In place of calculations or measurements, all entries below give a machine-learned model's estimate of what the named method would yield. Some random noise has been added.

ML-predicted DFT-r2SCAN predicts the interface segregation energy (lowest-energy interface site minus semiconductor bulk site) for an interstitial Ag atom at the interface of SiGe(001) with an overlayer of LaSi2 (remark: an idealized interface) to be -2.8 eV.
For reference, the ML-predicted DFT-HSE06 binding energy (positive if they attract) (between neutral defects) for Fe(i)–Pt(i) in ZnO (zinc oxide) is 1.9 eV.
Our ML-predicted r2SCAN+rVV10 estimate of the relaxed film-substrate work of separation for an overlayer of Cu(111) on rutile-type TiO2(110) with C at an areal density of 9.1 nm^-2 at the buried interface (remark: this method failed a lab check: a work of adhesion's change between two substrates) is 1.1 J/m^2.
As for the Sb/Ge(001) interface with Sb at a site normally held by Ge (remark: an idealized interface), the segregation energy (final minus initial energy as the dopant leaves the semiconductor interior for the best interface site) with ML-predicted DFT-r2SCAN comes out at about -0.8 eV.
Result for Sb on the Ge sublattice at the Ge(110) face beneath a layer of Tl (remark: an idealized interface), ML-predicted DFT-r2SCAN level, solute segregation energy (energy with the dopant at its preferred interface site less that with it in the semiconductor): -1.2 eV.
In the case of interstitial vanadium at the interface that Si(001) forms with HfNi2Si2 (remark: an idealized interface), the interface segregation energy from ML-predicted DFT-r2SCAN is about -1.25 eV.
As for the Tl(0001)/Si2N2O(110) junction incorporating a sheet density of 1.3e15 Cl atoms per cm² (remark: this method failed its lab check), the relaxed work of separation (cost per unit area of detaching the film, with the impurity on the more favourable face) with ML-predicted r2SCAN+rVV10 comes out at 0.6 J/m^2.
At the ML-predicted DFT-r2SCAN level, the bulk-to-interface segregation energy for an interface between NiSi2 and SiGe(001) containing C at a site normally held by Si (remark: an idealized interface) is 0.33 eV.
Method: ML-predicted DFT-HSE06; property: E_bind (positive = bound) for neutral defects; structure: a Cr–Ta defect pair (Cr_i–Ta_W) in 2H-WS2; value: 1.3 eV.
According to ML-predicted DFT-HSE06, the trap binding energy (last interstitial only, all species neutral, positive if trapped) for Zr at an interstitial site trapped by the Bi4V complex in diamond-cubic germanium equals 0.9 eV.
Modelling the VP4/SiGe(001) heterointerface hosting one C atom in an interstitial position (remark: an idealized interface) with ML-predicted DFT-r2SCAN, one finds that the best-site segregation energy is -2.98 eV.
The ML-predicted r2SCAN+rVV10 functional places the interfacial work of separation for Pt-terminated PtCoO2(0001) coated with Rh(111), with a sheet density of 4.2e14 Zr atoms per cm² at the boundary (remark: this method has passed no lab check, and failed one on pairs that react) at about 4.3 J/m^2.
Here the relaxed interfacial work of separation for α-cristobalite-type SiO2(111) coated with CuPd(110), with N at a coverage of 0.11 ML at the boundary (remark: not checked against measurements) is given by ML-predicted DFT-r2SCAN as about 0.5 J/m^2.
